Rough figures, taken from calculations and perturbed at random.

According to approximate HSE06, the pairing energy (positive means attraction) for neutral pair from neutral constituents for a complex of substitutional Al on the Zr site and substitutional C on the O site in monoclinic hafnium zirconate (Pc, an ordered alloy) equals about 3.35 eV.
If approximate HSE06 is used for a complex of a substitutional As dopant and a substitutional N dopant in diamond (carbon), the resulting pairing energy (positive means attraction) for neutral pair from neutral constituents is about 2.7 eV.
Using approximate HSE06, we find that the pairing energy (positive means attraction) for neutral pair from neutral constituents for Ag on Zn's site next to Ga on Zn's site in wurtzite ZnO (P63mc) is about 2.4 eV.
If approximate HSE06 is used for a complex of substitutional S on the N site and substitutional Zn on the Ga site in wurtzite gallium(III) nitride, the resulting pairing energy (positive means attraction) for neutral pair from neutral constituents is 3.4 eV.
For a complex of substitutional Li on the Zn site and the Zn vacancy in monoclinic indium gallium zinc oxide (P2/m, an ordered alloy) (remark: the host may rearrange around Li_Zn–v_Zn(0); the host may rearrange around v_Zn(0)), approximate HSE06 gives the pairing energy (positive means attraction) for neutral pair from neutral constituents as about 1.0 eV.
Evaluating the pairing energy (positive means attraction) for neutral pair from neutral constituents for a complex of substitutional C on the N site and substitutional O on the N site in beta-trisilicon tetranitride (P6₃/m) (remark: the host may rearrange around O_N(0)) with approximate HSE06 gives 2.68 eV.
